Surrogate-model predictions

Q: What does surrogate HSE06 give for Na substituting for Hf next to Te on the O site in monoclinic HfO2 (P21/c)?
A: The binding energy (positive if they attract) (Fermi level at mid-gap) is 1.36 eV.